compound  symmetry  case  functional  remark  result
rhombohedral MgPTe<sub>3</sub>  #148  P<sub>Te</sub>  ML-HSE06 hybrid DFT  further charges may be stable  transition level above valence band (0/-1) 0.46 eV
cubic Rh  #225  single gallium impurity atom  ML-r2SCAN meta-GGA  -  heat of solution from its element -1.23 eV
As<sub>2</sub>Se<sub>3</sub>(010) [P2<sub>1</sub>/c]/ZnS(0001)B [P6<sub>3</sub>mc] [4H polytype] heterojunction, lattice match 2  -  -  ML-r2SCAN+rVV10 with HSE06 band edges  -  valence offset (film less substrate) 0.65 eV
trigonal Mg<sub>2</sub>In<sub>2</sub>S<sub>5</sub>  #164  T = 300 K  ML-r2SCAN+rVV10  -  isotopically pure lattice thermal conductivity 6.1 W/(m K)
triclinic Ca<sub>2</sub>Lu<sub>6</sub>Zr<sub>2</sub>Te<sub>15</sub>  #2  -  ML-r2SCAN meta-GGA  -  shear modulus 18.8 GPa
monoclinic KB<sub>5</sub>O<sub>7</sub>(OH)<sub>2</sub>·H<sub>2</sub>O  #14  -  ML-r2SCAN+rVV10  -  estimated band gap 6.64 eV
amorphous Mg-doped SiO<sub>2</sub> (19 cation % Mg)  -  -  ML-r2SCAN meta-GGA  a learned potential made the glass  estimated gap with tail states 4.57 eV
tetragonal MgGa<sub>2</sub>S<sub>4</sub>  #82  Ga<sub>S</sub>, at the defect's most favorable μ limit  ML-r2SCAN with HSE06 band edges  further charges may be stable  formation energy with Fermi level in mid gap 2.65 eV